Estimates, from a fitted model

Columns: ML-estimated band gap [eV]; ML-estimated highest zone-centre phonon frequency [cm-1]; ML-estimated thermal conductivity k [W/(m K)]; ML-estimated formation energy [eV/at.]; ML-estimated thermal expansion coefficient [10⁻⁶ K⁻¹]
Cs2TlAu3I8 is 1.11, 184, 0.329, -0.64, 35
Os0.45Ru0.55AsS is 1.16, 454, 10.8, -0.53, 7.2
ordered In0.75Ga0.25Sb is 0.25, 205, 6.2, -0.15, 6.0
Se4Tb4Te3 is 0.90, 199, 1.74, -1.78, 12
Cu2ZnGe0.95Si0.05S4 is 2.20, 430, 3.05, -0.59, 9
ZnGa2S3.6O0.4 is 3.49, 498, 3.30, -1.07, 7.9
Cs2AgCl2I (space group Pnma) is 3.72, 211, 0.250, -1.61, 34
Ag2MgS4Si is 3.27, 528, 0.52, -0.81, 6.8
Zn3CdSe3.84S0.16 is 2.35, 271, 3.30, -0.82, 7.3
Ge0.98Si0.02S2 is 3.50, 471, 4.08, -0.45, 9
Cu4GaO11Sr3Y3 is 2.68, 667, 1.81, -2.59, 11
Ta0.2Mo0.8Pb2O5 is 3.60, 937, 0.94, -1.72, 24
AsPbSe3 is 1.19, 260, 0.63, -0.28, 17
AlI4LiO12 is 4.40, 890, 1.17, -0.92, 25
Si0.4P0.6 is 1.51, 527, 12.6, -0.25, 7.5
BaSc2Te2.8Se1.2 is 1.13, 251, 1.19, -1.74, 14